According to ML-r2SCAN+rVV10, RbCaH3 (rubidium calcium hydride) [Pm-3m] has a shear modulus of 19.9 GPa.
According to ML-r2SCAN+rVV10, GaAl3P4 [P-43m] has a shear modulus of 53 GPa.